Source of all values: a machine-learned model estimating the named method's output, not calculations or measurements. Some random noise has been added.

With the ML-HSE06 functional, the binding energy (neutral pair relative to its separate neutral parts, positive if bound) for a complex of the Be-on-Ga substitution and one Cr atom in place of a host Ga atom at nearest-neighbour separation in β-Ga2O3 works out to about 1.65 eV.
Within the ML-HSE06 approximation, the neutral-pair binding energy for the As-on-O substitution directly beside one Au atom in an interstitial position in crystalline InGaZnO4, with Ga and Zn ordered in rows takes the value 0.2 eV.
The short answer is that the ML-HSE06 association energy (energy released on pairing, with all species neutral) for InGaAs2 containing Ba at a site normally held by In and a single Al interstitial as nearest neighbours is 1.76 eV.
Q: What is the ML-HSE06 pair dissociation energy (energy needed to split the neutral pair into isolated neutral defects) for Mn at a site normally held by La immediately neighbouring substitutional Co on the Al site in rhombohedral LaAlO3? A: 0.8 eV.
The ML-HSE06 value of the pairwise binding energy for the 1NN complex of Ru on the N sublattice with a single vanadium atom replacing N in Si2N2O (remark: all defects neutral) is 0.38 eV.
In ML-HSE06, the pair stabilization energy (energy saved by combining two neutral defects into a neutral complex) associated with the 1NN complex of As substituting for O with the Zr_i defect in TiO2 (I41/amd) is about 3.2 eV.
